Machine-learning estimates for real and hypothetical materials.

Calculations on Y$_{2}$ScMg$_{3}$ (101) (P4/mmm) with an ML model of the study of adsorption in HSE06+D4 (starting from r2SCAN's structures) yield a H adsorption energy (HSE06+D4) of -1.17 eV. Calculations on LiMgAlS$_{3}$ (22$\bar{1}$) (Cc) with an ML model of the study of adsorption in HSE06 (starting from r2SCAN's structures) yield a S adsorption energy (HSE06) of 0.49 eV. With ML-DFT (r2SCAN), we obtain for ordered Mg$_{0.25}$Zn$_{0.75}$S (120) (Pmc2$_{1}$) a DFT-r2SCAN adsorption energy of atomic oxygen of 1.68 eV. With ML-RPBE, we obtain for La$_{2}$CoRu$_{3}$Ga$_{4}$ (113) (P$\bar{4}$m2) an energy of oxygen adsorption with the revised Perdew–Burke–Ernzerhof (RPBE) functional of -0.91 eV.